Formula & Space group & Functional & Remark & Result \\
\hline
Na1 Pt2 S3 & P-3m1 & ML-r2SCAN+rVV10 & - & ΔH_f -0.72 eV/atom \\
Zn2ZrON2 & P63mc & ML-r2SCAN & - & average LTC at 300 K excluding isotope scattering, from r2SCAN Boltzmann transport calculations 14.3 W m⁻¹ K⁻¹ \\
β-Al0.5In0.25Ga1.25O3/β-Ga1.25Al0.75O3 interface on β-Al0.75In0.5Ga0.75O3(010) & - & an ML model of a dielectric-dependent hybrid with spin–orbit coupling & this method failed a lab check & valence-band edge of β-Al0.5In0.25Ga1.25O3 above that of β-Al0.75Ga1.25O3 0.06 eV \\
CoAg on amorphous ZrO2 with 4.5 O/nm² between them & - & ML-r2SCAN & a learned potential made the glass; this method failed a lab check & effective gate work function φ_m,eff 5.03 eV \\